Formula, Space group, Case, Functional, Remark, Result
CdMnI4 (cadmium manganese iodide), C2/m, -, ML-r²SCAN+U+rVV10, -, hole effective mass mh* 1.11 m₀
junction between Al0.375Ga0.625As0.6875P0.3125 and InSb (substrate: AlAs(110)), -, -, ML-HSE06 with spin–orbit coupling, this method failed a lab check, VBO (Al0.375Ga0.625As0.6875P0.3125 − InSb) -1.72 eV
RaCaBiTaS6(10-1) surface, P2_1, -, ML-r2SCAN, -, ionization energy 5.45 eV
La2HfSe5, Pnma, -, ML-r2SCAN, -, bulk modulus B0 70 GPa
Hf5P3H, P63/mcm, (11-20) surface, ML-r2SCAN, -, work function Φ 3.82 eV
KBeHCl2, Pnma, -, ML-r²SCAN and r²SCAN+rVV10, -, static εr 5.15
In3GeI5(011) surface, P2_12_12_1, -, ML-r²SCAN+rVV10, -, ionization energy 5.44 eV
amorphous 60SiO2·27ZrO2·13HfO2, -, -, ML-r²SCAN+rVV10, a learned potential made the glass, mass density (ρ) 3.83 g/cm^3
junction between β-AlGaO3 and β-Al0.25In0.25Ga1.5O3 (substrate: β-AlIn0.5Ga0.5O3(001)), -, -, an ML model of a dielectric-dependent hybrid with spin–orbit coupling, this method failed a lab check, VBO (β-AlGaO3 − β-Al0.25In0.25Ga1.5O3) -0.09 eV
Fe3Zr/a-HfO2, -, -, ML-r2SCAN, a learned potential made the glass; this method failed a lab check, WF_eff 3.72 eV
AgAs2P, I-42d, -, ML-r2SCAN, -, ε_elec from r2SCAN 15.7
barium ruthenium trioxide(001) surface, P2_1/m, from the bulk band edges, ML-HSE06, -, ionization energy 5.23 eV
HfSiS/monolayer GeS, -, -, ML-r²SCAN+rVV10 with HSE06 band edges, this method failed a lab check, φBn 1.54 eV
HfS2, P63/mmc, interstitial Y, ML-r²SCAN+rVV10 with HSE06 band edges, further charges may be stable, (+/0) level relative to the valence band maximum 1.81 eV
zirconium(IV) oxide(111) surface, Pa-3, -, ML-r2SCAN, -, ionization energy 7.20 eV
CaMn2O6 (calcium manganese oxide), P-31m, (11-22) surface plane, ML-r2SCAN, -, specific surface energy 0.71 J/m²
RuGeAl, Pmmm, (010) surface, ML-RPBE, -, adsorption energy of atomic chlorine at the GGA-RPBE level -1.04 eV
MnTa3Te8 (manganese tantalum telluride), R3m, (11-20) surface plane, ML-r²SCAN+rVV10, -, work function Φ 4.86 eV
amorphous 65.1ZnO·20.5In2O3·14.5SnO2, -, -, ML-r²SCAN+rVV10, a learned potential made the glass, mass density (ρ) 6.29 g/cm^3
Hf(0001)/monolayer SnSe2, -, -, ML-r²SCAN+rVV10, -, Wad (unrelaxed) 6.79 J/m²
HgMgTeSe, R3m, -, ML-r²SCAN+rVV10, -, bulk modulus B0 45.5 GPa
La3MnPt8, R3m, -, ML-r2SCAN, -, plasma frequency 2.92 eV
calcium carbodiimide, R-3m, oxygen substitutional on nitrogen, ML-r²SCAN with HSE06 band edges, further charges may be stable, (0/−) level relative to the valence band maximum 3.15 eV
Tl(0001) on Si3N4(0001) (β-silicon nitride structure), -, -, ML-r²SCAN+rVV10, this method failed a lab check, work of interfacial separation per unit area 0.72 J/m²
AuSn5Ge (gold tin germanide), R-3m, -, ML-r2SCAN, -, plasma frequency 5.70 eV
RhGeF6, P-1, -, ML-r2SCAN, -, hole effective mass mh* 13.1 m₀
VAu2 on 6H-SiC(000-1), -, -, ML-r2SCAN, -, specific interfacial energy 1.30 J/m²
CaMg3Cu intermetallic, Cmmm, (010) surface plane, ML-r2SCAN, -, work function Φ 3.13 eV
amorphous Hf56Sn25Mo19 oxide, -, -, ML-r²SCAN+rVV10, a learned potential made the glass, mass density (ρ) 7.76 g/cm^3
scandium monoarsenide, P6_3/mmc, -, "ML-r²SCAN, quasi-harmonic to first order", -, direction-averaged linear expansion coefficient αL(300 K) computed with the r2SCAN functional 10.5 ppm/K
Gd16Ga14RhAuO48, P-1, -, ML-r2SCAN, -, bulk modulus B0 184 GPa
HgGa4Sb4Te, R3m, hydrogen interstitial defect, "an ML model of the study of a defect (r²SCAN, against HSE06's band edges)", further charges may be stable, mid-gap defect formation energy in the most favourable chemical-potential limit 1.64 eV